C₇H₈O₃S [P2₁2₁2₁, #19]
functional: ML-r2SCAN+rVV10
shear modulus: 6 GPa